tetragonal Ba3V2TeO7 (space group I41/acd, No. 142), (102) facet | ML-r²SCAN+rVV10 | E_vac − E_VBM: 4.0 eV
hexagonal SrPtIn6 (space group P-6m2, No. 187) | ML-r²SCAN+rVV10 | heat of formation: -0.4 eV atom⁻¹
RaTlRu3Au5 (space group P2/m) | ML-r2SCAN meta-GGA | unscreened plasma frequency: 3.5 eV
amorphous Si66C34 at 2.449 g/cm³ | ML-r²SCAN+rVV10 (remark: a learned potential made the glass) | elastic modulus: 167 GPa
NaTaI6 homobilayer | ML-r²SCAN+rVV10 (remark: this method failed a lab check) | work of adhesion (Wad): 0.22 J/m2
La30.7Mg7.4Hf2.9O59.1 glass | ML-r²SCAN+rVV10 (remark: a learned potential made the glass) | elastic modulus: 85 GPa
HfSiO4 covered by Ga3Cu | ML-r2SCAN meta-GGA (remark: a learned potential made the glass) | W_sep (unrelaxed): 0.4 J/m2
W4ZnC2P (space group P-6m2) | ML-r2SCAN meta-GGA | estimated band-gap energy: 0.0 eV